Machine-learning estimates for real and hypothetical materials.

monolayer SnS on Nb(100) by ML-r2SCAN+rVV10 → unrelaxed work of separation W_sep 4.93 J/m^2
ML ZrNCl/AuIn2(111) interface by ML-r2SCAN+rVV10 → unrelaxed work of separation W_sep 0.29 J/m^2
monolayer ZrNCl on In(101) by ML-r2SCAN+rVV10 → unrelaxed work of separation W_sep 0.32 J/m^2
monolayer PtS2 on RhTe2 by ML-r2SCAN+rVV10 → unrelaxed work of separation W_sep 0.34 J/m^2
ML GaS/Pt(111) interface by ML-r2SCAN+rVV10 → unrelaxed work of separation W_sep 0.82 J/m^2
ML MoS2/NbC(100) interface by ML-r2SCAN+rVV10 → unrelaxed work of separation W_sep 0.73 J/m^2
monolayer PdSe2 on Ta2Se by ML-r2SCAN+rVV10 → unrelaxed work of separation W_sep 0.37 J/m^2
ML antimonene/W(100) interface by ML-r2SCAN+rVV10 → unrelaxed work of separation W_sep 4.59 J/m^2